ML-r²SCAN on a learned potential's paths predicts that $\mathrm{Zn_{i}}$ migration in ZnAl$_{2}$O$_{4}$ [Fd$\bar{3}$m, No. 227] (ion charge: 2, path: the easiest) has an activation energy for migration of 0.30 eV.